ML-r2SCAN meta-GGA gives crystalline Nb3TiC4 on amorphous Al2O3 with 7 O/nm² between them (remark: a learned potential made the glass; this method failed a lab check) an effective workfunction Φ_eff of 4.58 eV.
ML-r2SCAN meta-GGA predicts that crystalline RuIr on top of HfO2, with 7 interfacial O atoms per nm² (remark: a learned potential made the glass; this method failed a lab check) has an effective workfunction Φ_eff of 5.87 eV.
ML-r2SCAN meta-GGA predicts that InPt on top of ZrO2 (remark: a learned potential made the glass; this method failed a lab check) has an effective workfunction Φ_eff of 4.19 eV.
ML-r2SCAN meta-GGA gives MoRh on top of Al2O3 (remark: a learned potential made the glass; this method failed a lab check) an effective workfunction Φ_eff of 4.40 eV.
ML-r2SCAN meta-GGA predicts that crystalline NbPt on amorphous Al2O3 (remark: a learned potential made the glass; this method failed a lab check) has an effective workfunction Φ_eff of 4.52 eV.
ML-r2SCAN meta-GGA gives largely disordered AgOs on amorphous HfSiO4 with 7 O/nm² between them (remark: a learned potential made the glass; this method failed a lab check) an effective workfunction Φ_eff of 5.63 eV.
ML-r2SCAN meta-GGA gives W3La on top of ZrO2, with 2 interfacial O atoms per nm² (remark: a learned potential made the glass; this method failed a lab check) an effective workfunction Φ_eff of 3.54 eV.
ML-r2SCAN meta-GGA gives largely disordered Ba3Nb on amorphous Al2O3 (remark: a learned potential made the glass; this method failed a lab check) an effective workfunction Φ_eff of 3.13 eV.
ML-r2SCAN meta-GGA gives Tc3Mo on top of SiO2 (remark: a learned potential made the glass; this method failed a lab check) an effective workfunction Φ_eff of 4.10 eV.
ML-r2SCAN meta-GGA gives crystalline Sc3Hf on top of ZrO2, with 2 interfacial O atoms per nm² (remark: a learned potential made the glass; this method failed a lab check) an effective workfunction Φ_eff of 3.43 eV.
ML-r2SCAN meta-GGA gives HfY on top of ZrO2 (remark: a learned potential made the glass; this method failed a lab check) an effective workfunction Φ_eff of 3.60 eV.
ML-r2SCAN meta-GGA gives Na3Pt on top of Al2O3 (remark: a learned potential made the glass; this method failed a lab check) an effective workfunction Φ_eff of 3.32 eV.